| Compound | Theory | Remark | Result |
|---|---|---|---|
| amorphous Si93Ca7 oxynitride with 19% N | ML-hybrid DFT (HSE06) | a learned potential made the glass | predicted band gap E_g including band-tail states 4.74 eV |
| amorphous Si89Y11 oxynitride with 37% N | ML-hybrid DFT (HSE06) | a learned potential made the glass | predicted band gap E_g including band-tail states 4.50 eV |
| melt-quenched amorphous SiO2-MgO (31 mol% MgO, balance SiO2) | ML-hybrid DFT (HSE06) | a learned potential made the glass | predicted band gap E_g including band-tail states 5.53 eV |
| amorphous Si56Sc44 oxynitride with 24% N | ML-DFT (r2SCAN) | a learned potential made the glass | predicted band gap E_g including band-tail states 3.29 eV |
| amorphous Sc62S38 oxide | ML-DFT (r2SCAN) | a learned potential made the glass | predicted band gap E_g including band-tail states 4.02 eV |
| melt-quenched amorphous Si0.81Mg0.12Ta0.07OxNy (N/(N+O) = 0.34) | ML-hybrid DFT (HSE06) | a learned potential made the glass | predicted band gap E_g including band-tail states 3.82 eV |
| amorphous Si21Sm7Se63Te9 | ML-hybrid DFT (HSE06) | a learned potential made the glass | predicted electronic band gap ignoring tail states 2.44 eV |
| amorphous As52Al37Sr11 oxynitride with 38% N | ML-hybrid DFT (HSE06) | a learned potential made the glass | predicted band gap E_g including band-tail states 3.60 eV |
| amorphous Mg35Si35La30 oxynitride with 26% N | ML-hybrid DFT (HSE06) | a learned potential made the glass | predicted band gap E_g including band-tail states 3.95 eV |
| melt-quenched amorphous Y2O3-doped SiO2 (16.3 mol% Y2O3) | ML-DFT (r2SCAN) | a learned potential made the glass | predicted band gap E_g including band-tail states 4.74 eV |
| amorphous Si87Al13 oxide | ML-DFT (r2SCAN) | a learned potential made the glass | predicted band gap E_g including band-tail states 5.11 eV |
| melt-quenched amorphous SiO2-Sc2O3 (30.7 mol% Sc2O3, balance SiO2) | ML-hybrid DFT (HSE06) | a learned potential made the glass | predicted band gap E_g including band-tail states 5.57 eV |